Estimates from a network trained on simulations for real and hypothetical materials (not simulated directly)

1. TaON (space group P21/c, #14), temperature: 300: ML-DFT (r2SCAN) isotopically pure average lattice thermal conductivity at 300 K (r2SCAN, BTE) 24.5 W/m-K
2. SrMg3Ni (space group Pm-3m, #221): ML-DFT (r2SCAN) bulk modulus B 41.2 GPa
3. Cs2NaTaSe4 (space group Fddd, #70), Al atom occupying a Cs lattice site: ML-hybrid DFT (HSE06) (remark: further charges may be stable) trap level E_t − E_v (+1/0) 1.45 eV
4. NH4GeOI3 (space group Cmcm, #63): ML-hybrid DFT (HSE06) ion-clamped dielectric constant 4.93
5. Fe82P11C7 glass: ML-DFT (r2SCAN) (remark: a learned potential made the glass) density (d) 7.25 g/cm³
6. interface of Ba0.5Ca0.5Zr0.5Hf0.5O3 with KTaO3 grown on LaScO3(001): an ML model of a dielectric-dependent hybrid + spin-orbit coupling (remark: this method failed a lab check) band offset CBM(second layer) − CBM(first layer) -1.80 eV
7. GdAlO3(100) (Pnma)/SrTiO3(110) (Pm-3m): ML-r²SCAN+rVV10 with HSE06 band edges (remark: 4f levels left out) band offset VBM(film) − VBM(substrate) -0.36 eV
8. Os11IrTa12 (space group I4): ML-DFT (r2SCAN) formation energy from the elements -0.40 eV atom⁻¹
9. Na2Ba2Ca15 (space group R-3m, #166), neutral Ca vacancy defect, under calcium-rich conditions: ML-r²SCAN+rVV10 formation energy E_f 0.85 eV
10. SiOSe (space group Cc, #9), (22-1) facet: ML-r²SCAN+rVV10 ionization potential 6.08 eV
11. Sr2NiAs2W2O12 (space group P21/c, #14): ML-r²SCAN+U and HSE06 total (electronic + ionic) dielectric constant 11.7
12. Mg7TaAl7Fe4Co8 (space group Imma, #74): ML-DFT (r2SCAN) room-temperature resistivity 54 uOhm cm
13. K4H8SeS3N4O12 (space group Pbcm, #57), (131) facet, from the bulk band edges: ML-hybrid DFT (HSE06) ionization potential 7.19 eV
14. Nb3Ge on an AlGaAs2(001) substrate: ML-DFT (r2SCAN) specific interface energy γ_i 0.60 J/m²
15. B14H11IN2Cl (space group P-1, #2): ML-r²SCAN+rVV10 effective mass of electrons 5.4 m_0
16. GaZn on top of amorphous HfO2: ML-DFT (r2SCAN) (remark: a learned potential made the glass; this method failed a lab check) effective work function of the metal on the dielectric 3.83 eV